Neither calculated nor measured, every value below is a machine-learned model's estimate of what the named method would find. Some random noise has been added.

Property: neutral complex binding energy; system: an interstitial Nb atom adjacent to the O interstitial in Cu2O (Pn-3m); ML-HSE06 value: 2.3 eV.
ML-r2SCAN predicts the work of separation after relaxation for an overlayer of Bi(0001) on MoN-ended δ-MoN-type MoN(11-20) with an amount of N equivalent to 0.86 ML at the buried interface (remark: not checked against measurements) to be 0.36 J/m2.
Method: ML-r2SCAN; property: relaxed separation energy per unit area; structure: the interface between Cu(111) and anti-CdI2-type Ta2C(01-12) containing 10.3 atoms of Zr per square nanometre (remark: not checked against measurements); value: 3.31 J/m2.
The ML-HSE06 value of the defect binding energy (pair and separate parts all uncharged, positive means bound) for Pd at a site normally held by Zn immediately neighbouring Cr at an interstitial site in wurtzite ZnO is about 3.6 eV.
The interfacial segregation energy that ML-r2SCAN assigns to the Sn-on-Si substitution at an interface site in the V3Sn/Si(110) stack (remark: an idealized interface) is about 0.2 eV.
With the ML-r2SCAN functional, the interface segregation energy (referenced to the dopant inside the semiconductor, negative if the best interface site attracts it) for the HfRu (relaxed from COD 1538250)/Si(110) heterointerface hosting a single Na interstitial (remark: an idealized interface) works out to about -1.4 eV.
With exchange and correlation described by ML-HSE06, the pair binding energy (energy of the isolated neutral defects minus that of the neutral pair) for P substituting for O next to an extra vanadium atom between lattice sites in TiO2 (P42/mnm) is 1.51 eV.
For the relaxed separation work (lower of the values for leaving the impurity on the film or on the substrate) of TiN(001) bonded to α-cristobalite-type SiO2(001) with 6.3e14 atoms/cm² of C in between (remark: not checked against measurements), ML-r2SCAN yields 0.4 J/m².
Property: defect-pair binding energy; system: the C_Ge substitutional defect paired with C at a site normally held by Ge at nearest-neighbour distance in Ge (remark: all defects neutral); ML-HSE06 value: -0.5 eV.
Going by ML-HSE06, the interstitial-to-cluster binding energy for the Na interstitial bound to a cluster of one Al substituted next to a vacancy in Si (remark: all defects neutral) should be 2.1 eV.
For reference, the ML-HSE06 binding energy (cost of moving the two defects far apart, all species neutral) for a single Co atom replacing La and an empty La lattice site on neighbouring sites in La2O3 (P-3m1) is -0.4 eV.
Method: ML-HSE06; property: binding energy (separated minus paired, all defects neutral); structure: Si2N2O (Cmc21) with Co on the Si sublattice sitting right next to the Ru_i defect; value: 5.9 eV.
The association energy (energy released on pairing, with all species neutral) for the Nb interstitial next to Ba substituting for Ge in SiGe, according to ML-HSE06, is 2.36 eV.
When the amorphous Y0.9Hf0.1O1.55/SiGe3(001) heterointerface hosting Bi substituting for Si (remark: an idealized interface; a learned potential made the glass) is treated with ML-r2SCAN, the interfacial dopant segregation energy is about -0.82 eV.
Going by ML-r2SCAN, the impurity-modified work of separation for the Ag(001)/Ta-ended 211 MAX-type Ta2AlC(0001) interface after the addition of Si at 2.0 atoms per nm² (remark: not checked against measurements) should be 2.85 J/m2.
The ML-HSE06 functional places the defect binding energy (pair and separate parts all uncharged, positive means bound) for bulk hexagonal BN containing Cl occupying one N site and the B vacancy as nearest neighbours at about 10.26 eV.
For the Se-on-O substitution adjacent to a single vanadium atom replacing Ti in anatase TiO2, the complex binding energy (sum of the two neutral formation energies minus that of the neutral pair) at the ML-HSE06 level of theory is about 0.1 eV.
